The following values are all machine-learning estimates of the named functional's results, rather than calculations or measurements. Some random noise has been added.

Using ML-predicted r2SCAN+rVV10, we find that the relaxed adhesion energy (work per area to split the interface, minimized over which surface keeps the impurity) for TiSi(001) (FeB structure) covered first with S at an areal density of 12.7 nm^-2 and then with K(110) (remark: this method has passed no lab check, and failed one on pairs that react) is 2.0 J/m2.
Within ML-predicted r2SCAN, the segregation energy per atom (most stable interface position minus a position inside the semiconductor) for a single Au interstitial at the interface of Sb on Si(001) (remark: an idealized interface) comes to about -2.8 eV.
This section concerns a single Ni interstitial as a nearest neighbour of interstitial Au in zinc-blende ZnSe, whose neutral binding energy (referenced to the two isolated neutral defects, positive if pairing is favoured) in ML-predicted HSE06 is 1.6 eV.
Entry for one B atom in place of a host Ge atom adjacent to C at a site normally held by Ge in germanium: ML-predicted HSE06 neutral-pair binding energy = -0.6 eV.
Our ML-predicted HSE06 estimate of the defect-pair binding energy for a single Zn interstitial as a nearest neighbour of Te occupying one O site in quartz-type GeO2 (remark: all defects neutral) is -0.4 eV.
For the total binding energy of the vacancy-dopant cluster N2AlV in germanium (remark: all defects neutral), ML-predicted HSE06 yields about 3.72 eV.
Checked the ML-predicted r2SCAN segregation energy (dopant energy at the best interface site minus that inside the semiconductor) for As on the Si sublattice at the interface of amorphous Sc0.9Hf0.1O1.55 on Si(001) (remark: an idealized interface; a learned potential made the glass) and got -0.6 eV.
The relaxed separation energy per unit area that ML-predicted r2SCAN+rVV10 assigns to the Au(111)/Ti-ended aluminium diboride-type TiB2(0001) interface after the addition of Mg at 9.0 atoms per nm² (remark: this method has passed no lab check, and failed one on pairs that react) is 3.3 J/m².
As for a film of In(101) on ZrO2(101) (tetragonal zirconia structure) with H at 7.9 atoms per nm² at the interface (remark: not checked against measurements), the work of separation (relaxed separated slabs minus the joined interface, per unit area, with the impurity on its preferred side) with ML-predicted r2SCAN comes out at about 0.1 J/m2.
Estimated bulk-to-interface transfer energy (dopant energy at the best interface site minus that in the semiconductor) for the In_Si substitutional defect at the plane of contact between CuAl and Si(110) (remark: an idealized interface) (ML-predicted r2SCAN): -1.4 eV.
For a system consisting of interstitial Ru at the interface of Si(001) with an overlayer of amorphous HfTiO4 (remark: an idealized interface; a learned potential made the glass), the ML-predicted r2SCAN energy of segregation (dopant at the optimal interface site minus dopant in the semiconductor) is -0.22 eV.
Result for the nearest-neighbour pair of interstitial Cr and the Mg-on-Ga substitution in zinc-blende GaP, ML-predicted HSE06 level, pair binding strength (energy by which the neutral pair lies below its separate neutral constituents): 2.0 eV.
Q: What is the ML-predicted HSE06 total binding energy (fully separated minus clustered, neutral charge states throughout) for a cluster of two N and two Zn substituted next to a vacancy in Ge? A: 4.7 eV.
With the ML-predicted r2SCAN functional, the segregation energy (negative when the best interface site is more stable than a site inside the semiconductor) for interstitial Zr at the PdSi/Ge(001) interface (remark: an idealized interface) works out to -2.6 eV.
According to ML-predicted r2SCAN+rVV10, the film-substrate work of separation (including relaxation, with the impurity remaining on the surface where it is more stable) for a film of Rh(001) on polar orthorhombic hafnia-type HfO2(100) with N at 8.9 atoms per nm² at the interface (remark: this method failed a lab check: a work of adhesion's change between two substrates) equals 0.98 J/m².
For a complex of substitutional Ni on the Be site and one Na atom in an interstitial position at nearest-neighbour separation in wurtzite BeO, the ML-predicted HSE06 binding energy (cost of moving the two defects far apart, all species neutral) is 2.2 eV.
In the ML-predicted HSE06 description of a defect pair in SiGe, ordered as zinc blende (the real alloy is random) with the Sc-on-Si substitution next to Ga occupying one Si site (remark: all defects neutral), the defect-defect binding energy is 0.23 eV.
Within ML-predicted HSE06, the binding energy (drop in energy from two distant neutral defects to one neutral pair) for the 1NN complex of a substitutional Ba atom with one Sr atom in place of a host Si atom in silicon comes to 2.21 eV.
